ML estimates for materials that may not exist:

When a (001)-oriented Zn2VO4 surface (space group #91) is calculated with ML-r2SCAN, the surface energy γ is 1.02 J/m². We ran ML-r2SCAN+rVV10 on the (011) surface of CsHgTe (space group Immm) and found that its surface energy γ is 0.26 J/m².